Machine-learning estimates, not calculations

We ran ML-estimated r²SCAN on Si interstitial migration in TiO2 (I4_1/amd, No. 141) (anatase, q=0) and found that its migration barrier is 1.26 eV.

When B interstitial migration in Si (Fd-3m, No. 227) (diamond-cubic, q=0) is calculated with estimated r²SCAN, the migration barrier is 0.73 eV.

We ran ML-r²SCAN on diffusion of the S(O)-V(O) complex in ZrSiO4 (I4_1/amd, No. 141) (zircon-type, q=0) and found that its migration barrier is 3.99 eV.

We ran estimated r²SCAN on S interstitial migration in SiC (F-43m, No. 216) (3C, q=-2) and found that its migration barrier is 1.81 eV.

We ran ML-estimated r²SCAN on C interstitial migration in La2O3 (P-3m1, No. 164) (hexagonal, q=+2) and found that its migration barrier is 1.33 eV.

When C interstitial migration in ZrO2 (P4_2/nmc, No. 137) (tetragonal, q=+2) is calculated with surrogate r²SCAN, the migration barrier is 1.25 eV.

We ran ML-r²SCAN on Ag interstitial migration in GaAs (F-43m, No. 216) (zinc-blende, q=+2) and found that its migration barrier is 0.44 eV.

We ran ML-estimated r²SCAN on Na interstitial migration in MgO (Fm-3m, No. 225) (rock-salt, q=+1) and found that its migration barrier is 1.06 eV.

We ran estimated HSE06 on Hf migration by the interstitial mechanism in YF3 (Pnma) (orthorhombic, charge 0) and found that its migration barrier is 1.16 eV.

When Mn interstitial migration in ordered Hf0.5Zr0.5O2 (Pc, No. 7) (ordered ferroelectric, q=+3) is calculated with estimated r²SCAN, the migration barrier is 2.13 eV.

We ran ML-r²SCAN on S interstitial migration in GaP (F-43m, No. 216) (zinc-blende, q=0) and found that its migration barrier is 0.99 eV.

We ran ML-estimated r²SCAN on diffusion of the Te(O)-V(O) complex in In2O3 (Ia-3, No. 206) (bixbyite, q=0) and found that its migration barrier is 3.15 eV.

We ran ML-r²SCAN on Ta migration by the interstitial mechanism in SnO (P4/nmm) (tetragonal, charge 0) and found that its migration barrier is 1.08 eV.

When vanadium interstitial migration in InP (F-43m, No. 216) (zinc-blende, q=+2) is calculated with ML-estimated r²SCAN, the migration barrier is 1.4 eV.

We ran surrogate r²SCAN on W migration by the interstitial mechanism in C (Fd-3m) (diamond-cubic, charge +2) and found that its migration barrier is 3.51 eV.

We ran ML-estimated r²SCAN on Ru interstitial migration in MoS2 (P6_3/mmc, No. 194) (bulk 2H, q=+4) and found that its migration barrier is 1.45 eV.

When F interstitial migration in Si2N2O (Cmc2_1, No. 36) (orthorhombic, q=+1) is calculated with ML-predicted r²SCAN, the migration barrier is 1.2 eV.

We ran ML-estimated HSE06 on Fe interstitial migration in Cu2O (Pn-3m, No. 224) (cuprite, q=+3) and found that its migration barrier is 0.64 eV.

When I interstitial migration in LaAlO3 (R-3c, No. 167) (rhombohedral, q=+1) is calculated with ML-estimated r²SCAN, the migration barrier is 1.37 eV.

We ran ML-estimated r²SCAN on diffusion of the P(Al)-V(Al) complex in Al2O3 (R-3c, No. 167) (corundum, q=-1) and found that its migration barrier is 2.82 eV.

We ran ML-HSE06 on Mo migration by the interstitial mechanism in ZnS (F-43m) (zinc-blende, charge +2) and found that its migration barrier is 1.07 eV.

When Ba interstitial migration in Y2O3 (Ia-3, No. 206) (bixbyite, q=+2) is calculated with ML-predicted r²SCAN, the migration barrier is 1.82 eV.

When diffusion of the P(N)-V(N) complex in AlN (P6_3mc, No. 186) (wurtzite, q=-1) is calculated with ML-predicted r²SCAN, the migration barrier is 4.95 eV.